Estimated by a model fitted to DFT

Formula & System & Theory & Binding energy (positive if they attract) (In_Ga(0) + Te_N(+1) → In_Ga–Te_N(+1)) [eV] \\
\hline
wurtzite gallium nitride & In$_{\mathrm{Ga}}$–Te$_{\mathrm{N}}$ & ML-predicted hybrid DFT (HSE06) & -0.1 \\